Predictions of a model fitted to DFT (not simulated directly):

Q: What does ML-r²SCAN give for Cu5W2 (P4/mbm)?
A: The bare Drude plasma energy is 5.20 eV.